## Na2HgSnTeSe3 (space group Cm), neutral Te vacancy, Te-rich
ML-r2SCAN+rVV10 results
energy of formation: 1.28 eV

## ScZnSi (space group I-42d), neutral Si vacancy, Si-rich
ML-r2SCAN meta-GGA results
energy of formation: 1.97 eV

## Cu2CdSnTe4 (space group I-4), neutral Cd vacancy, Cd-rich
ML-r2SCAN+rVV10 results
energy of formation: 1.26 eV

## AcIr3Zn2 (space group P6/mmm), neutral Ir vacancy, Ir-rich
ML-r2SCAN meta-GGA results
energy of formation: 1.13 eV

## Ti4Ga5Ni (space group P4/m), neutral Ga vacancy, Ga-rich
ML-r2SCAN meta-GGA results
energy of formation: 1.86 eV

## Cs2ZnPb (space group Cmcm), neutral Pb vacancy, Pb-rich
ML-r2SCAN+rVV10 results
energy of formation: 1.82 eV

## MgSi2Se7 (space group P2_1/m), neutral Se vacancy, Se-rich
ML-HSE06+D3 results
energy of formation: 0.72 eV

## Rb2InI3 (space group C2/m), neutral I vacancy, I-rich
ML-r2SCAN+rVV10 results
energy of formation: 3.18 eV

## Zr2FeZn7 (space group P-4m2), neutral Zn vacancy, Zn-rich
ML-r2SCAN+rVV10 results
energy of formation: 1.06 eV

## InAl3P4 (space group P-43m), neutral P vacancy, P-rich
ML-r2SCAN meta-GGA results
energy of formation: 4.21 eV

## Sc5NS4 (space group Immm), neutral N vacancy, N-rich
ML-r2SCAN+rVV10 results
energy of formation: 3.97 eV

## Cu3C4 (space group P4/mnc), neutral C vacancy, C-rich
ML-r2SCAN meta-GGA results
energy of formation: 0.55 eV